Estimates, from a fitted model

# ML-estimated energy gap [electron volts]; ML-estimated Debye temperature [kelvin]; ML-estimated thermal conductivity [W/(m K)]; ML-estimated Young modulus [GPa]
SnAl₄S₇: 3.38 304 1.49 48.1
LiMg₀.₄Zn₀.₆N: 2.52 684 6.8 218
La₀.₂Nd₁.₈O₃: 4.94 368 2.09 140
Cs₄CuCe₂Cl₁₂: 3.10 158 0.64 21.2
Rb₂SnGeBr₆: 2.09 136 0.435 17.8
Si₀.₉Ge₀.₁C: 2.86 1046 125 430
CaMgSO: 4.82 486 6.3 117
Pr₃Zn₄Ga₃Se₁₀S₃: 2.33 246 1.00 66
TbMn₀.₁Co₀.₉O₃: 1.20 469 3.44 233
K2CsTbV2O8: 3.47 307 1.76 62
RhPSe₀.₄S₀.₆: 1.23 458 14.1 250
tetragonal TaNbCu₆Te₈ (P-4m2, No. 115): 1.35 203 2.64 53
Sb₂S₀.₁Se₂.₉: 1.16 174 0.83 34.4
Nd₂Fe₂PbO₇: 1.97 391 2.94 166
orthorhombic MgHgGeS₄ (Ama2, No. 40): 2.84 238 0.91 52
Zn₃Ag₂Ge₂Te₈: 0.66 190 0.95 45.9
Mn₇Sb₁₀Cl₈O₁₈: 2.87 244 1.48 46.7
K₂Sn₀.₂Ir₀.₈Cl₆: 1.73 158 0.83 18.2
CaSr0.15Zn1.85N2: 1.93 514 5.2 197
tetragonal Al₅AgSe₈ (P-42m, No. 111): 2.65 252 1.77 54
In₆Hg₅Se₁₄: 1.18 160 1.00 40.5
Sr₀.₀₄Sn₀.₉₆O₂: 3.89 533 52 248
cubic Zn₃SBr (Pm-3m, No. 221): 2.05 217 1.46 46.8
ZrPdF6: 3.43 252 2.67 33.6
hexagonal As₇Cu₃O₁₉ (P6₃/m, No. 176): 2.59 412 7.1 108
Na₂MnSi₀.₈Sn₁.₂Se₆: 1.86 177 0.82 27.4
SnS0.02Se0.98: 0.88 189 1.42 45.7
KBiTiO₄: 3.24 322 1.25 83
tetragonal PbAl₅S₈ (P-42c, No. 112): 3.12 297 1.29 49.9
Cu₀.₅₅Ga₀.₃Ge₀.₇S₂: 2.20 306 1.94 68
Mg2Si0.1Ge0.9: 0.70 489 4.26 103
Al₀.₇₇Ga₀.₂₃As₀.₇₃Sb₀.₂₇: 1.68 345 10.5 95